Please note that all values here are machine-learned estimates of the indicated method's results, not actual calculations or measurements. Some random noise has been added.

According to ML-predicted HSE, the pair binding energy (neutral defects, > 0 is attractive) for a missing Al atom complexed with Sn replacing Al in AlAs equals about 2.1 eV.
For a system consisting of the Mn_i–Nb_Si complex in 3C-SiC, the ML-predicted HSE pairing energy (positive = bound) for neutral defects is 1.06 eV.
We consider a single B atom replacing Si at the boundary between Si(001) and a film of RhSn2 (relaxed from COD 1523795) (remark: an idealized interface), for which the ML-predicted r²SCAN segregation energy (dopant energy at the best interface site minus that inside the semiconductor) is -0.6 eV.
Evaluating the Eb (> 0 is attractive) for neutral pair from neutral constituents for a platinum interstitial complexed with a nickel-on-nitrogen substitution in Si2N2O (Cmc21) with ML-predicted HSE gives 5.26 eV.
Density functional theory with ML-predicted HSE puts the cluster binding energy (isolated neutral vacancy and dopants minus the neutral cluster) for a vacant site bordered by one Mg and three Sn in substitutional positions in diamond-cubic Ge at about 2.9 eV.
Estimated work of separation (relaxed, with the impurity staying on whichever surface gives the lower energy) for the Os(0001)/GeO2(110) (rutile type) interface with 7.0e14 atoms/cm² of C (remark: not checked against measurements) (ML-predicted r²SCAN): about 0.9 J/m2.
Note on a single B interstitial at the interface of Si(001) with an overlayer of Nb3Ge (remark: an idealized interface): segregation energy (negative when the best interface site is more stable than a site inside the semiconductor) with ML-predicted r²SCAN is -3.6 eV.
Next is Hf on Si's site next to Pt on Si's site in diamond cubic Si (Fd-3m), where ML-predicted HSE puts the E_bind for neutral defects (positive if bound) at about 1.6 eV.
For the Cd–Be complex ($\mathrm{Cd_{Si}}$–$\mathrm{Be_{Si}}$) in 3C-silicon carbide, the complex binding energy for neutral pair from neutral constituents (> 0 is attractive) at the ML-predicted HSE level of theory is 0.84 eV.
